Estimated by a model fitted to DFT

compound; symmetry; system; functional; result
β-Si3N4; P63/m; Be on Si's site next to S on N's site; ML-estimated HSE06 hybrid DFT; binding energy (positive if they attract) (Be_Si(-2) + S_N(+1) → Be_Si–S_N(-1)) 2.53 eV
alpha-Al2O3; R-3c; Fe on Al's site next to interstitial H; ML-HSE06 hybrid DFT; binding energy (positive if they attract) (between neutral defects) 3.04 eV